Machine-learned estimates follow: all values approximate what the named method would give, and none is a calculation or measurement. Some random noise has been added.

What does estimated r2SCAN+rVV10 give for the interfacial work of separation (both surfaces relaxed, impurity retained by the one that binds it more strongly) of the NiAl(110)/B-ended ZrB2(0001) (aluminium diboride structure) interface with N at a dose of 1.0e15 cm^-2 (remark: this method has passed no lab check, and failed one on pairs that react)? 1.9 J/m².
Estimated r2SCAN predicts the work of separation (relaxed, with the impurity staying on whichever surface gives the lower energy) for Al(001) on C49-type TiSi2(001) with C at 1.08 monolayer coverage trapped beneath the film (remark: not checked against measurements) to be 1.21 J/m².
Based on estimated r2SCAN+rVV10, the relaxed adhesion energy (work per area to split the interface, minimized over which surface keeps the impurity) for Bi(0001) on B-ended CuAl2-type W2B(001) with B at 0.43 monolayer coverage between them (remark: this method has passed no lab check, and failed one on pairs that react) is estimated at about 1.19 J/m².
The short answer is that the estimated r2SCAN+rVV10 impurity-modified work of separation for a film of Pd(001) on delafossite-type PtCoO2(11-20) with 9.2 Mg atoms per square nanometre at the interface (remark: this method has passed no lab check, and failed one on pairs that react) is 3.09 J/m2.
Estimated r2SCAN+rVV10 work of separation for Nb(110) on fluorite-type CaF2(111) with 4.7 atoms/nm² of S where the two meet (remark: this method failed a lab check: a work of adhesion's change between two substrates): 0.6 J/m².
Density functional theory with estimated r2SCAN puts the relaxed separation work (lower of the values for leaving the impurity on the film or on the substrate) for a film of Au(001) on B-ended NbB2(0001) (aluminium diboride structure) with 8.0e14 atoms/cm² of C at the interface (remark: not checked against measurements) at 0.2 J/m².
Estimated r2SCAN+rVV10 predicts the relaxed film-substrate work of separation for SiO2(001) (α-cristobalite structure) coated with TiN(001), with S at an areal density of 6.3 nm^-2 at the boundary (remark: this method failed a lab check: a work of adhesion's change between two substrates) to be 1.3 J/m².
Estimated r2SCAN puts the relaxed interfacial work of separation for the Fe(110)/Zr-ended aluminium diboride-type ZrB2(0001) boundary decorated with Cl impurities at 1.2e15 cm⁻² (remark: not checked against measurements) at about 0.21 J/m2.
Within the estimated r2SCAN approximation, the separation energy per unit area (after relaxation, impurity kept on the side that minimizes the energy) for the Fe(110)-on-Ni2B(101) (CuAl2 structure) interface carrying 7.9e14 S atoms per square centimetre (remark: not checked against measurements) takes the value about 1.5 J/m².
